- Ag$_{0.5}$K$_{0.5}$TaO$_3$–Ba$_{0.5}$Ca$_{0.5}$Sn$_{0.75}$Ti$_{0.25}$O$_3$ heterointerface on CaZrO$_3$(001): an ML model of a dielectric-dependent hybrid + spin-orbit coupling (remark: this method failed a lab check) electron barrier from the first layer into the second 0.80 eV
- BaSn$_{0.25}$Hf$_{0.75}$O$_3$–Sr$_{0.5}$Ba$_{0.5}$HfO$_3$ heterointerface on PbSnO$_3$(001): an ML model of a dielectric-dependent hybrid + spin-orbit coupling (remark: this method failed a lab check) electron barrier from the first layer into the second -0.20 eV
- AgTa0.5Nb0.5O3/Sr0.5Pb0.5Sn0.25Ti0.75O3 on PbHfO3(001): an ML model of a dielectric-dependent hybrid + spin-orbit coupling (remark: this method failed a lab check) electron barrier from the first layer into the second 0.16 eV
- Pb$_{0.5}$Ca$_{0.5}$SnO$_3$–YScO$_3$ heterointerface on CaTiO$_3$(001): an ML model of a dielectric-dependent hybrid + spin-orbit coupling (remark: this method failed a lab check) electron barrier from the first layer into the second 2.53 eV
- BiInO$_3$–BiLuO$_3$ heterointerface on Sr$_{0.5}$Pb$_{0.5}$ZrO$_3$(001): an ML model of a dielectric-dependent hybrid + spin-orbit coupling (remark: this method failed a lab check) electron barrier from the first layer into the second 0.40 eV
- LaY$_{0.25}$Lu$_{0.75}$O$_3$–KTaO$_3$ heterointerface on PrScO$_3$(001): an ML model of a dielectric-dependent hybrid + spin-orbit coupling (remark: this method failed a lab check) electron barrier from the first layer into the second -3.20 eV
- KTa0.5Sb0.5O3/Sr0.5Pb0.5TiO3 on LaAlO3(001): an ML model of a dielectric-dependent hybrid + spin-orbit coupling (remark: this method failed a lab check) electron barrier from the first layer into the second -1.28 eV
- β-In$_{0.5}$Al$_{0.5}$GaO$_3$–β-Ga$_{1.5}$Al$_{0.5}$O$_3$ heterointerface on β-Al$_2$O$_3$(010): an ML model of a dielectric-dependent hybrid + spin-orbit coupling (remark: this method failed a lab check) electron barrier from the first layer into the second 0.74 eV
- Pb$_{0.5}$Ca$_{0.5}$GeO$_3$–BiGaO$_3$ heterointerface on SrGeO$_3$(001): an ML model of a dielectric-dependent hybrid + spin-orbit coupling (remark: this method failed a lab check) electron barrier from the first layer into the second 1.73 eV
- β-Ga$_{1.5}$Al$_{0.5}$O$_3$–β-Al$_{1.25}$In$_{0.25}$Ga$_{0.5}$O$_3$ heterointerface on β-AlIn$_{0.5}$Ga$_{0.5}$O$_3$(010): an ML model of a dielectric-dependent hybrid + spin-orbit coupling (remark: this method failed a lab check) electron barrier from the first layer into the second 0.28 eV
- CaTi$_{0.75}$Zr$_{0.25}$O$_3$–K$_{0.5}$Ag$_{0.5}$Ta$_{0.5}$Sb$_{0.5}$O$_3$ heterointerface on KTaO$_3$(001): an ML model of a dielectric-dependent hybrid + spin-orbit coupling (remark: this method failed a lab check) electron barrier from the first layer into the second 0.61 eV
- Sr$_{0.5}$Pb$_{0.5}$Sn$_{0.75}$Ti$_{0.25}$O$_3$–Sr$_{0.5}$Ba$_{0.5}$ZrO$_3$ heterointerface on BaZr$_{0.75}$Ti$_{0.25}$O$_3$(001): an ML model of a dielectric-dependent hybrid + spin-orbit coupling (remark: this method failed a lab check) electron barrier from the first layer into the second 0.80 eV
- β-Ga$_{1.75}$Al$_{0.25}$O$_3$–β-Ga$_2$O$_3$ heterointerface on β-Al$_{0.75}$Ga$_{1.25}$O$_3$(001): an ML model of a dielectric-dependent hybrid + spin-orbit coupling (remark: this method failed a lab check) electron barrier from the first layer into the second -0.20 eV
- β-Al1.25Ga0.75O3/β-Al1.25In0.5Lu0.25O3 on β-Ga2O3(−201): an ML model of a dielectric-dependent hybrid + spin-orbit coupling (remark: this method failed a lab check) electron barrier from the first layer into the second -0.14 eV
- Y$_{0.5}$Bi$_{0.5}$Sc$_{0.75}$Lu$_{0.25}$O$_3$–PbSnO$_3$ heterointerface on KTaO$_3$(001): an ML model of a dielectric-dependent hybrid + spin-orbit coupling (remark: this method failed a lab check) electron barrier from the first layer into the second -1.46 eV
- β-AlGaO$_3$–β-Ga$_2$O$_3$ heterointerface on β-Al$_{1.5}$In$_{0.25}$Ga$_{0.25}$O$_3$(001): an ML model of a dielectric-dependent hybrid + spin-orbit coupling (remark: this method failed a lab check) electron barrier from the first layer into the second -0.97 eV
- Ca0.5Pb0.5TiO3/AgNbO3 on LaAl0.75Ga0.25O3(001): an ML model of a dielectric-dependent hybrid + spin-orbit coupling (remark: this method failed a lab check) electron barrier from the first layer into the second -0.69 eV
- KSb$_{0.5}$Nb$_{0.5}$O$_3$–Pb$_{0.5}$Ba$_{0.5}$SnO$_3$ heterointerface on SrTiO$_3$(001): an ML model of a dielectric-dependent hybrid + spin-orbit coupling (remark: this method failed a lab check) electron barrier from the first layer into the second -1.04 eV
- CaSnO$_3$–BaZrO$_3$ heterointerface on LaScO$_3$(001): an ML model of a dielectric-dependent hybrid + spin-orbit coupling (remark: this method failed a lab check) electron barrier from the first layer into the second 1.03 eV
- NaNbO$_3$–SrGeO$_3$ heterointerface on LSAT(001): an ML model of a dielectric-dependent hybrid + spin-orbit coupling (remark: this method failed a lab check) electron barrier from the first layer into the second -0.94 eV
- BaTi0.5Ge0.5O3/SrHfO3 on LaInO3(001): an ML model of a dielectric-dependent hybrid + spin-orbit coupling (remark: this method failed a lab check) electron barrier from the first layer into the second 1.95 eV
- β-Al$_{0.75}$In$_{0.5}$Ga$_{0.75}$O$_3$–β-Ga$_{1.75}$Al$_{0.25}$O$_3$ heterointerface on β-AlGaO$_3$($\bar{2}$01): an ML model of a dielectric-dependent hybrid + spin-orbit coupling (remark: this method failed a lab check) electron barrier from the first layer into the second 0.09 eV
- Bi$_{0.5}$La$_{0.5}$YO$_3$–SrSnO$_3$ heterointerface on CaZrO$_3$(001): an ML model of a dielectric-dependent hybrid + spin-orbit coupling (remark: this method failed a lab check) electron barrier from the first layer into the second -1.28 eV
- LaY$_{0.5}$Sc$_{0.5}$O$_3$–PbTi$_{0.25}$Zr$_{0.75}$O$_3$ heterointerface on BaSn$_{0.5}$Ge$_{0.5}$O$_3$(001): an ML model of a dielectric-dependent hybrid + spin-orbit coupling (remark: this method failed a lab check) electron barrier from the first layer into the second -2.38 eV
- Ba$_{0.5}$Sr$_{0.5}$Zr$_{0.25}$Sn$_{0.75}$O$_3$–Ag$_{0.5}$K$_{0.5}$NbO$_3$ heterointerface on AgNbO$_3$(001): an ML model of a dielectric-dependent hybrid + spin-orbit coupling (remark: this method failed a lab check) electron barrier from the first layer into the second -1.88 eV
- AgNbO$_3$–YScO$_3$ heterointerface on LSAT(001): an ML model of a dielectric-dependent hybrid + spin-orbit coupling (remark: this method failed a lab check) electron barrier from the first layer into the second 3.78 eV
- β-AlGaO3/β-Al0.75In0.25GaO3 on β-Al0.5Ga1.5O3(−201): an ML model of a dielectric-dependent hybrid + spin-orbit coupling (remark: this method failed a lab check) electron barrier from the first layer into the second -0.35 eV
- β-Ga$_{1.5}$In$_{0.5}$O$_3$–β-Al$_{0.25}$In$_{0.25}$Ga$_{1.5}$O$_3$ heterointerface on β-Al$_{0.5}$Ga$_{1.5}$O$_3$(010): an ML model of a dielectric-dependent hybrid + spin-orbit coupling (remark: this method failed a lab check) electron barrier from the first layer into the second 0.52 eV
- PbTiO$_3$–Ba$_{0.5}$Sr$_{0.5}$Zr$_{0.25}$Ti$_{0.75}$O$_3$ heterointerface on AgTaO$_3$(001): an ML model of a dielectric-dependent hybrid + spin-orbit coupling (remark: this method failed a lab check) electron barrier from the first layer into the second 0.03 eV
- β-Ga$_{1.75}$Al$_{0.25}$O$_3$–β-Ga$_2$O$_3$ heterointerface on β-Al$_{0.5}$Ga$_{1.5}$O$_3$(010): an ML model of a dielectric-dependent hybrid + spin-orbit coupling (remark: this method failed a lab check) electron barrier from the first layer into the second -0.25 eV
- K$_{0.5}$Na$_{0.5}$Ta$_{0.75}$Sb$_{0.25}$O$_3$–Pb$_{0.5}$Ca$_{0.5}$SnO$_3$ heterointerface on LaGaO$_3$(001): an ML model of a dielectric-dependent hybrid + spin-orbit coupling (remark: this method failed a lab check) electron barrier from the first layer into the second 0.28 eV
- β-Al$_{0.25}$In$_{0.5}$Ga$_{1.25}$O$_3$–β-Ga$_{1.75}$In$_{0.25}$O$_3$ heterointerface on β-Al$_{0.25}$Ga$_{1.75}$O$_3$($\bar{2}$01): an ML model of a dielectric-dependent hybrid + spin-orbit coupling (remark: this method failed a lab check) electron barrier from the first layer into the second 0.01 eV